Machine-learning estimates for known or invented materials.

We ran ML-r²SCAN+rVV10 on La6Hf2AuSe3S4 in R-3m and found that its formation energy is -1.98 eV/atom.

When Y<sub>8</sub>Mg<sub>2</sub>FeN<sub>6</sub> in P-1, No. 2 is calculated with ML-DFT (r2SCAN), the formation energy is -1.28 eV/atom.

When TmRh2P2 in I4/mmm is calculated with ML-DFT (r2SCAN), the formation energy is -1.19 eV/atom.

We ran ML-DFT (PBEsol) on AlTi<sub>2</sub>Mo<sub>2</sub>N<sub>3</sub> in P6<sub>3</sub>/mmc, No. 194 and found that its formation energy is -1.16 eV/atom.